Surrogate-model predictions

{"compound": "P-31c Ti6O (10-10) on top of Fm-3m Co2FeSi (111)", "method": "surrogate r²SCAN+rVV10", "work of separation W_sep [J/m2]": 5.35}
{"compound": "Pm-3m PdCu3 (111) on top of Pn-3m Cu2O (111)", "method": "surrogate r²SCAN+rVV10", "remark": "this method failed a lab check: work of separation", "work of separation W_sep [J/m2]": 2.12}
{"compound": "P42/mnm MoO2(100) on P63mc Ru7B3(0001)", "method": "surrogate r²SCAN+rVV10", "work of separation W_sep [J/m2]": 2.37}
{"compound": "Pmmn Cu3Al (100) on top of Pnma SrCaSi (100)", "method": "surrogate r²SCAN+rVV10", "remark": "this method failed a lab check: work of separation", "work of separation W_sep [J/m2]": 1.4}
{"compound": "P42/mnm GeO2(101) on I4/mcm KN3(112)", "method": "surrogate r²SCAN+rVV10", "work of separation W_sep [J/m2]": 0.58}
{"compound": "P6_3/mmc Nb2AlC (0001) on top of P6_3/mmc Hf (10-10)", "method": "surrogate r²SCAN+rVV10", "work of separation W_sep [J/m2]": 4.51}
{"compound": "I4/mcm Mo2B (001) on top of Pm-3m ScPd3 (100)", "method": "surrogate r²SCAN+rVV10", "work of separation W_sep [J/m2]": 4.6}
{"compound": "Pm-3m ZrRu (111) on top of Fm-3m LiF (100)", "method": "surrogate r²SCAN+rVV10", "remark": "this method failed a lab check: work of separation", "work of separation W_sep [J/m2]": 0.64}
{"compound": "Fm-3m GeTe (100) on top of P6_3/mmc Li3As (10-11)", "method": "surrogate r²SCAN+rVV10", "work of separation W_sep [J/m2]": 0.94}
{"compound": "Fm-3m ThN (111) on top of Fd-3m LaRh2 (111)", "method": "surrogate r²SCAN+rVV10", "work of separation W_sep [J/m2]": 2.49}
{"compound": "Fmmm Rb2P3 (111) on top of P6_3mc CdS (10-10)", "method": "surrogate r²SCAN+rVV10", "work of separation W_sep [J/m2]": 0.58}
{"compound": "Fm-3m LaH2(111) on Cmcm NiB(010)", "method": "surrogate r²SCAN+rVV10", "work of separation W_sep [J/m2]": 2.11}
{"compound": "CuAu (101)/anti-CdI2-structured Nb2C (0001)", "method": "surrogate r²SCAN+rVV10", "remark": "this method has passed no lab check, and failed one on pairs that react", "work of separation W_sep [J/m2]": 3.97}
{"compound": "R-3c InF3 (10-14) on top of Fm-3m Cs2ZrCl6 (110)", "method": "surrogate r²SCAN+rVV10", "work of separation W_sep [J/m2]": 0.57}
{"compound": "I4/m Nb5Se4 (100) on top of I-42d CuInSe2 (110)", "method": "surrogate r²SCAN+rVV10", "remark": "this method failed a lab check: work of separation", "work of separation W_sep [J/m2]": 0.38}
{"compound": "Ca (111)/Zr-terminated orthorhombic perovskite-structured CaZrO3 (010)", "method": "surrogate r²SCAN+rVV10", "remark": "this method failed a lab check: a work of adhesion's change between two substrates", "work of separation W_sep [J/m2]": 1.38}
{"compound": "Pm-3n Mo3Si(100) on Fm-3m RbBr(100)", "method": "surrogate r²SCAN+rVV10", "remark": "this method failed a lab check: work of separation", "work of separation W_sep [J/m2]": 0.78}
{"compound": "I4/mmm CsAuCl3(112) on Fd-3m La2Hf2O7(110)", "method": "surrogate r²SCAN+rVV10", "work of separation W_sep [J/m2]": 0.36}
{"compound": "Fm-3m NiO (100) on top of Fd-3m ZnAl2O4 (100)", "method": "surrogate r²SCAN+rVV10", "work of separation W_sep [J/m2]": 1.34}
{"compound": "P4/nmm ZrSiS (001) on top of P-3m1 PtTe2 (0001)", "method": "surrogate r²SCAN+rVV10", "work of separation W_sep [J/m2]": 0.42}
{"compound": "R-3m RbLaO2 (0001) on top of Fd-3m Si (111)", "method": "surrogate r²SCAN+rVV10", "work of separation W_sep [J/m2]": 0.42}
{"compound": "Cmcm Pd3Te2 (010) on top of Pm-3m KTaO3 (110)", "method": "surrogate r²SCAN+rVV10", "remark": "this method failed a lab check: work of separation", "work of separation W_sep [J/m2]": 0.93}
{"compound": "I4/mmm In (001) on top of F-43m InP (100)", "method": "surrogate r²SCAN+rVV10", "remark": "this method failed a lab check: work of separation", "work of separation W_sep [J/m2]": 1.21}
{"compound": "Fm-3m Co(111) on Pm-3n Mo3Ge(100)", "method": "surrogate r²SCAN+rVV10", "work of separation W_sep [J/m2]": 4.12}